Surrogate-model predictions

Task: estimate the estimated r²SCAN+rVV10 result for a film of Pnma iridium monosilicide (011) on Fdd2 Y3Ge5 (010).
Answer: interface separation energy 2.22 J/m²

Q: What does estimated r²SCAN+rVV10 give for a film of Cmcm Nb2B3 (010) on F-43m indium phosphide (110) (remark: this method failed a lab check: work of separation)?
A: The interface separation energy is 2.57 J/m².

Q: What does estimated r²SCAN+rVV10 give for a film of P21/c Pt5Se4 (001) on P63/mcm Zr5Al3C (10-10)?
A: The interface separation energy is 2.77 J/m².

Task: estimate the estimated r²SCAN+rVV10 result for a film of P-3m1 Co2AlSi2 (01-11) on P21/c molybdenum dioxide (010).
Answer: interface separation energy 1.69 J/m²

Q: What does estimated r²SCAN+rVV10 give for a film of P-421m barium trisulfide (001) on Fm-3m potassium chloride (100)?
A: The interface separation energy is 0.17 J/m².

Task: estimate the estimated r²SCAN+rVV10 result for a film of I4122 cadmium diarsenide (110) on P42/mnm tin dioxide (101).
Answer: interface separation energy 0.96 J/m²

Q: What does estimated r²SCAN+rVV10 give for a film of R-3m strontium nitride bromide (0001) on P3121 tellurium (10-10)?
A: The interface separation energy is 0.16 J/m².

Task: estimate the estimated r²SCAN+rVV10 result for F-43m ScNiBi(110) on Pnma CaTiO3(001).
Answer: interface separation energy 1.07 J/m²

Q: What does estimated r²SCAN+rVV10 give for P63/mcm Mn5Ge3(10-10) on Pm-3m Pd3Sn(111)?
A: The interface separation energy is 2.5 J/m².

Q: What does estimated r²SCAN+rVV10 give for Pm-3m YbPd(110) on Im-3m Ta(110)?
A: The interface separation energy is 3.39 J/m².

Task: estimate the estimated r²SCAN+rVV10 result for a film of I4/mmm indium (101) on Cmcm FeAl6 (100).
Answer: interface separation energy 1.29 J/m²

Q: What does estimated r²SCAN+rVV10 give for Ba(110) on B-ended Mo2B(001) (CuAl2 structure) (remark: this method has passed no lab check, and failed one on pairs that react)?
A: The work of interfacial separation per unit area is 2.2 J/m².

Task: estimate the estimated r²SCAN+rVV10 result for P63mc Ru7B3(10-10) on P212121 GeF2(101) (remark: this method failed a lab check: work of separation).
Answer: interface separation energy 1.43 J/m²

Task: estimate the estimated r²SCAN+rVV10 result for a film of Cmc21 barium magnesium fluoride (010) on Pnnm osmium diphosphide (101).
Answer: interface separation energy 0.36 J/m²

Task: estimate the estimated r²SCAN+rVV10 result for I4/m Ti5Te4(110) on P4/mmm TiAl(101).
Answer: interface separation energy 1.62 J/m²

Q: What does estimated r²SCAN+rVV10 give for a film of Fm-3m potassium hexafluorosilicate (111) on Fd-3m magnesium aluminate (111)?
A: The interface separation energy is 1.31 J/m².

Q: What does estimated r²SCAN+rVV10 give for a film of Fd-3m YIr2 (110) on Fd-3m bismuth ruthenate (110)?
A: The interface separation energy is 3.59 J/m².

Q: What does estimated r²SCAN+rVV10 give for a film of R32 nickel subsulfide (21-31) on R-3m thallium bismuth sulfide (10-14) (remark: this method failed a lab check: work of separation)?
A: The interface separation energy is 0.8 J/m².

Task: estimate the estimated r²SCAN+rVV10 result for a film of F-43m indium antimonide (110) on Fm-3m sodium chloride (100).
Answer: interface separation energy 0.17 J/m²

Q: What does estimated r²SCAN+rVV10 give for a film of P21/m molybdenum ditelluride (001) on I4/mmm lanthanum oxytelluride (103) (remark: this method failed a lab check: work of separation)?
A: The interface separation energy is 0.43 J/m².

Q: What does estimated r²SCAN+rVV10 give for the palladium (001)/sodium fluoride (110) interface (remark: this method failed a lab check: a work of adhesion's change between two substrates)?
A: The work of interfacial separation per unit area is 0.7 J/m².

Task: estimate the estimated r²SCAN+rVV10 result for a film of Pnma hafnium monosilicide (210) on I4/mcm Mo5Ge3 (110).
Answer: interface separation energy 3.19 J/m²

Q: What does estimated r²SCAN+rVV10 give for the lanthanum (001)/W-terminated tungsten carbide (0001) interface (remark: this method has passed no lab check, and failed one on pairs that react)?
A: The work of interfacial separation per unit area is 2.72 J/m².

Task: estimate the estimated r²SCAN+rVV10 result for the lanthanum (111)/hafnium carbide (110) interface (remark: this method has passed no lab check, and failed one on pairs that react).
Answer: work of interfacial separation per unit area 3.72 J/m²